Learned estimates of DFT results for materials that may not exist (not simulated directly)

[ML-r²SCAN+rVV10 with HSE06 band edges] monoclinic TiS3 (001)/orthorhombic InI (010) junction: valence offset (film less substrate) = -0.92 eV
[ML-r²SCAN+rVV10 with HSE06 band edges] F-43m ZnTe(110) on Pnnm RuSb2(110): valence offset (film less substrate) = -0.13 eV